Machine-learning estimates, not calculations

[estimated r2SCAN+rVV10] ZrTe₃(001) on a Ti₅Se₄(100) substrate: ideal work of separation (W_sep) = 0.4 J/m^2
[estimated r2SCAN+rVV10] Ca(100) on a Ta₃N₅(001) substrate (remark: this method failed a lab check: work of separation): ideal work of separation (W_sep) = 2.35 J/m^2
[estimated r2SCAN+rVV10] ZrAl₃(001) on a CaTe(100) substrate (remark: this method failed a lab check: work of separation): ideal work of separation (W_sep) = 0.52 J/m^2
[estimated r2SCAN+rVV10] Pnma YF3(010) on Fm-3m Xe(110): ideal work of separation (W_sep) = 0.16 J/m^2
[estimated r2SCAN+rVV10] HoS(100) on a CaZnF₄(101) substrate (remark: this method failed a lab check: work of separation): ideal work of separation (W_sep) = 1.44 J/m^2
[estimated r2SCAN+rVV10] YAg(110) on a HfRu(110) substrate: ideal work of separation (W_sep) = 3.01 J/m^2
[estimated r2SCAN+rVV10] P-62m Pt2Ge(11-21) on R-3m PtCoO2(0001): ideal work of separation (W_sep) = 4.42 J/m^2
[estimated r2SCAN+rVV10] CrGeTe₃(0001) on a PbF₂(111) substrate: ideal work of separation (W_sep) = 0.31 J/m^2
[estimated r2SCAN+rVV10] Si-terminated Mo₅Si₃(110) with a Tl(0001) overlayer (remark: this method has passed no lab check, and failed one on pairs that react): separation work = 1.2 J/m^2
[estimated r2SCAN+rVV10] NbSe₂(0001) on a Ge₄As₂Te₇(0001) substrate (remark: this method failed a lab check: work of separation): ideal work of separation (W_sep) = 0.35 J/m^2
[estimated r2SCAN+rVV10] TlBr(100) on a CaHI(001) substrate: ideal work of separation (W_sep) = 0.2 J/m^2
[estimated r2SCAN+rVV10] TbN(100) on a Si(100) substrate: ideal work of separation (W_sep) = 1.73 J/m^2
[estimated r2SCAN+rVV10] LaMg(110) on an Ir(111) substrate: ideal work of separation (W_sep) = 4.01 J/m^2
[estimated r2SCAN+rVV10] SiSe₂(010) on a Sc₂Te₃(001) substrate: ideal work of separation (W_sep) = 0.23 J/m^2
[estimated r2SCAN+rVV10] Ti₃InN(100) on an AuSn₄(110) substrate: ideal work of separation (W_sep) = 2.31 J/m^2
[estimated r2SCAN+rVV10] Nb(111) on a KYS₂(0001) substrate (remark: this method failed a lab check: work of separation): ideal work of separation (W_sep) = 0.33 J/m^2
[estimated r2SCAN+rVV10] Fm-3m Cu(111) on Pnnm RuSb2(101) (remark: this method failed a lab check: work of separation): ideal work of separation (W_sep) = 2.28 J/m^2
[estimated r2SCAN+rVV10] Y₂BiO₂(001) on a NiTe₂(0001) substrate: ideal work of separation (W_sep) = 2.05 J/m^2
[estimated r2SCAN+rVV10] Rh₂S₃(100) on a PtGeSe(010) substrate: ideal work of separation (W_sep) = 1.18 J/m^2
[estimated r2SCAN+rVV10] Rb₂Se₃(010) on a Sr₂B₂O₅(001) substrate: ideal work of separation (W_sep) = 0.49 J/m^2
[estimated r2SCAN+rVV10] NiSi₂(110) with an Ag(111) overlayer (remark: this method has passed no lab check, and failed one on pairs that react): separation work = 2.07 J/m^2
[estimated r2SCAN+rVV10] V₂AlC(0001) on a BaAgSb(101̄0) substrate (remark: this method failed a lab check: work of separation): ideal work of separation (W_sep) = 1.75 J/m^2
[estimated r2SCAN+rVV10] Mo(110) on Ta-ended Ta2N(10−11) (ε-Fe2N structure) (remark: this method has passed no lab check, and failed one on pairs that react): separation work = 4.8 J/m^2
[estimated r2SCAN+rVV10] Ag₃Sn(100) on a ZrRh₃(110) substrate: ideal work of separation (W_sep) = 3.13 J/m^2